Calculated results with some random noise added

We ran approximate hybrid DFT (HSE06) on the (H_i–Ga_Sn) defect complex in romarchite (SnO) and found that its binding energy (positive if they attract) (Fermi level at the valence band's top) is 1.79 eV.
When the (O_i–H_i) defect complex in monoclinic HfO2 in P21/c is calculated with approximate hybrid DFT (HSE06), the binding energy (positive if they attract) (H_i(-1) + O_i(-2) → H_i–O_i(-3)) is -0.04 eV.